Within ML-DFT (r2SCAN), MgOY₃ (Pm3̄m) is found to have an opaque-surface solar absorptance α_sol of 48.6 %. Within ML-DFT (r2SCAN), Sc₂Sr₂Te₅ (Immm) (T = 300 K) is found to have an ω at 50% κph accumulation of 40.1 cm^-1. AlCuZr₆ (I4/mmm) was studied in ML-DFT (r2SCAN), where its interband ε2 at 0.5 eV equals 88. C₁₃H₁₀Cl₂N₂O (C2/c) was studied in ML-r²SCAN+rVV10 shifted to the HSE06 gap, where its long-wavelength birefringence equals 0.34. Within ML-r²SCAN+rVV10, C3H18N9O8Ta (Pc) is found to have a m*_DOS,h of 8.3 m₀. Cu₃GaPd₁₂ (P4/mmm) was studied in ML-DFT (r2SCAN), where its electronic density of states N(EF) with SO coupling equals 1.01 per eV per atom. Within ML-r²SCAN+rVV10 shifted to the HSE06 gap, C₈H₉FO₂ (P1) is found to have a Δn(589 nm) of 0.235. B₄Mo₄N₉YZn (R3̄m) was studied in ML-DFT (r2SCAN), where its interband ε2 at 2 eV equals 7.3. Within ML-r²SCAN+U, CdK₃O₉Pu₂ (Cm) is found to have a vibrational Helmholtz free energy at 100 K of 46.0 meV atom⁻¹. Lu6CrSn2S14 (P1) was studied in ML-DFT (r2SCAN), where its elastic constant C66 equals 30.2 GPa. Within ML-DFT (r2SCAN), Ni₄P₃SnZr₂ (P4̄m2) is found to have an interband ε2 at 0.5 eV of 55. Within ML-r²SCAN+U shifted to the HSE06 gap, MoO₆RuSr (P312) is found to have a refractive index perpendicular to the c axis at 589 nm of 2.65. A neutral vacancy on the Ta sublattice in Ag₂BaO₁₂Ta₄ (P4/nbm) (μ_Ta at the Ta-rich limit) was studied in ML-DFT (r2SCAN), where its change in net magnetic moment equals 1.68 Bohr magnetons. Within ML-DFT (r2SCAN), As₉CoGe₃Ru₃ (Cmcm) is found to have a vibrational Helmholtz free energy at 1000 K of -346 meV atom⁻¹. Within ML-DFT (r2SCAN), Sr2Mn2Zn (C2/c) is found to have an interband ε2 at 0.5 eV of 56. Within ML-DFT (r2SCAN), MgAuP3 (C2/m) is found to have an ionic part of the relative permittivity of 2.88. Br₆MgPb (P3̄1m) was studied in ML-r²SCAN+U+rVV10, where its conduction-band density-of-states effective mass equals 0.68 m₀. Within ML-DFT (r2SCAN), BRuZr (Pmma) is found to have a vt of 4.11 km/s. non-crystalline hafnium silicon oxynitride (Si/(Hf+Si) = 0.36, N/(N+O) = 0.41) was studied in ML-r²SCAN with HSE06's shift (remark: a learned potential made the glass; this method failed a lab check), where its index of refraction at 633 nm equals 2.175. ZnCr2(SeO3)4 (Pc) was studied in ML-r²SCAN+U shifted to the HSE06 gap, where its energy at which direct absorption first reaches 1 per micrometre equals 4.44 eV. BeFO₄PZn (Cc) (T = 300 K) was studied in ML-DFT (r2SCAN), where its lattice thermal conductivity (kL) equals 4.4 W/mK. CaGe₄LaPt₂ (Amm2) was studied in ML-DFT (r2SCAN), where its resistivity–mean free path product along the worst axis equals 37.9 ×10⁻¹⁶ Ω m². Within ML-DFT (r2SCAN), B₂Rh₄Si₃ (P2/m) is found to have an interband ε2 at 1 eV of 17.7. GaSb/In0.125Al0.5625Ga0.3125Sb on GaAs(001) was studied in ML-HSE06 + SOC, where its estimated band gap Eg of GaSb equals 0.483 eV.